A fitted model's guesses for possibly hypothetical materials (not first-principles results).

Ba4In2Hg5Te3Se9 (P-4m2) was studied in ML-r2SCAN, where its shear modulus equals 15.0 GPa.

Cr₉C₇N₂ (C2/m, #12) was studied in ML-r2SCAN, where its shear modulus equals 208 GPa.

Tc₃Si (C2/m, #12) was studied in ML-r2SCAN, where its shear modulus equals 142 GPa.

K2Si3 (I4/mmm) was studied in ML-r2SCAN, where its shear modulus equals 16.2 GPa.